Neural-network predictions for real and hypothetical materials (not simulated directly):

With ML-r²SCAN+rVV10, we obtain for a cubic KMgF₃(100)/cubic RbSnI₃(110) junction (remark: this method failed a lab check) a work of separation of 0.18 J/m².
Calculations on a cubic Ir(111)/tetragonal Nb₅Si₃(100) junction with ML-r²SCAN+rVV10 (remark: this method failed a lab check) yield a work of separation of 5.09 J/m².
With ML-r²SCAN+rVV10, we obtain for a rock-salt MgO(100)/tetragonal AlInAs₂(100) [zincblende (110)] junction, coincidence cell 3 (remark: this method failed a lab check) a work of separation of 0.49 J/m².
With ML-r²SCAN+rVV10, we obtain for an orthorhombic PtGe₂(101)/tetragonal MnAl(101) junction (remark: this method failed a lab check) a work of separation of 2.60 J/m².
Calculations on a monoclinic YNbO₄(221̄)/monoclinic SrBi₂O₄(100) junction with ML-r²SCAN+rVV10 (remark: this method failed a lab check) yield a work of separation of 0.69 J/m².
Calculations on a rhombohedral SrCN₂(011̄2)/cubic GaAs(100) junction, coincidence cell 2 with ML-r²SCAN+rVV10 (remark: this method failed a lab check) yield a work of separation of 0.72 J/m².
Calculations on an orthorhombic SrN₆(001)/tetragonal Ba₂SnO₄(001) junction, coincidence cell 2 with ML-r²SCAN+rVV10 (remark: this method failed a lab check) yield a work of separation of 0.32 J/m².
With ML-r²SCAN+rVV10, we obtain for an orthorhombic PdS₂(001)/monoclinic Cu₂SnS₃(010) junction (remark: this method failed a lab check) a work of separation of 0.40 J/m².